Estimates, from a fitted model

For each compound: ML-estimated band gap [electron volts]; ML-estimated volume per atom [Å^3]
SmTe2H5O8 [P212121] | 4.2 12.0
AgCS0.25Se0.75OI0.04 | 2.7 18.5
CsEuGeO4 | 3.4 17.4
BiCl2CuSe | 1.2 23
BiGaS9Tb4 | 2.0 22
Mg2OS | 5.2 13.7
TlIn0.9La0.1Se2 | 1.5 28
Cd3Ga16O28Rb2 | 3.9 13.1
Al0.8In0.2As | 2.2 24
Al6Ga5P14Sm3 | 1.4 21
Na0.475K0.025GePb1.75S4 | 2.1 25
Br3Nd3O6W | 3.3 16.7
KCo(SO4)2 | 2.9 13.1
Al6Te13Zr2 | 1.2 31
B2S0.5Mo1.5O9 | 3.0 12.5
Bi0.39Dy0.61VO4 | 2.7 13.7